Calculated results with some random noise added

| compound | space group | case | method | remark | result |
|---|---|---|---|---|---|
| ZnTe | - | Mg(Zn) diffusing via V(Zn) with charge -2, zinc-blende | approximate r2SCAN | - | rate-limiting migration barrier (in all three dimensions) 1.51 eV |
| CdTe | - | diffusing Ti interstitials with charge +1, zinc-blende, unpaired electrons: 3 | approximate r2SCAN | The search reached its limit of time before it had tried every likely hop, so a lower path is likelier than usual | migration barrier (in all three dimensions) 0.69 eV |
| orthorhombic Si2N2O | - | Mn_i carrying total charge +2, unpaired electrons: 5 | approximate r2SCAN | - | migration barrier (along [0 0 1]) 0.97 eV |
| YF3 | Pnma | Ge on interstitial sites [0], orthorhombic | approximate r2SCAN | - | kinetic barrier to long-range diffusion (along [0 1 0]) 0.72 eV |
| β-Ga2O3 | - | mobile interstitial S, q = 0 | approximate HSE06 | - | migration barrier (along [0 1 0]) 0.31 eV |
| BN | - | interstitially diffusing Sn in the +2 charge state, hexagonal | approximate HSE06 | - | hopping barrier for long-range diffusion (within the (0 0 1) plane) 0.65 eV |
| zinc-blende ZnSe | - | Cu_i^+1 | approximate HSE06 | - | energy barrier for diffusion (excluding formation) (in all three dimensions) 0.24 eV |
| SrTiO3 | I4/mcm | 0 state of C_O with a neighbouring V_O, tetragonal | approximate HSE06 | - | migration barrier (in all three dimensions) 2.15 eV |
| Y3Al5O12 | Ia-3d | Ge_int in charge state +2, garnet | approximate HSE06 | - | energy barrier for diffusion (excluding formation) (along [1 1 -1]) 1.14 eV |
| SiC | - | P_i [-1], 4H | approximate HSE06 | - | migration energy (within the (0 0 1) plane) 1.04 eV |
| GaAs | F-43m | S on As moving with a neighbouring V_As [-2], zinc-blende | approximate r2SCAN | - | long-range migration barrier (in all three dimensions) 2.95 eV |
| rock-salt TiN | - | substitutional Ag on the Ti sublattice diffusing with a Ti vacancy | approximate r2SCAN | - | migration enthalpy (in all three dimensions) 3.04 eV |
| AlAs | - | Zn_int [0], zinc-blende | approximate r2SCAN | - | activation energy for migration (in all three dimensions) 0.82 eV |
| zinc-blende GaP | - | diffusing Cr interstitials, q = +1, unpaired electrons: 5 | approximate r2SCAN | - | migration barrier (in all three dimensions) 0.79 eV |
| Al2O3 | - | interstitially diffusing Cr [+3], corundum, unpaired electrons: 3 | approximate r2SCAN | 1 of the search's elastic bands or relaxations gave no result, which could hide a lower path | migration barrier (along [0 0 1]) 2.95 eV |
| GeO2 | P42/mnm | Au on interstitial sites [+1], rutile | approximate r2SCAN | - | migration barrier (along [0 0 1]) 0.26 eV |
| Y2O3 | - | interstitially diffusing Na, q = +1, bixbyite | approximate r2SCAN | - | hopping barrier for long-range diffusion (in all three dimensions) 1.73 eV |
| bulk 2H-WS2 | - | interstitial Mn atom [+2], unpaired electrons: 5 | approximate HSE06 | - | kinetic barrier to long-range diffusion (within the (0 0 1) plane) 0.92 eV |